# A fitted model's guesses for known or invented materials

ML-r²SCAN + SOC run on AgCl4K3 (Pmn21) finished: r2SCAN+SOC band gap = 3.57 eV